These calculated values have been blurred a little, so none is exact

Formula	Symmetry	Case	Method	Remark	Complex binding energy (Si_Hf′′ + Ta_Hf′′′′′ → (Si_Hf-Ta_Hf)′′′′′′′, energy released on pairing) [eV]
HfO2	Pca21	Si_Hf-Ta_Hf pair	approximate HSE	some electrons of Si_Hf–Ta_Hf(-7) may be the host's own; Si_Hf–Ta_Hf(-7) may not be converged; some electrons of Ta_Hf(-5) may be the host's own; Ta_Hf(-5) may not be converged	-0.75